Ga₃Sc₇ in Immm; ML-DFT-r2SCAN; elastic constant (C33) 131 GPa
Tl2Ba2GeSe5 in P-1; ML-DFT-r2SCAN; elastic constant (C33) 47 GPa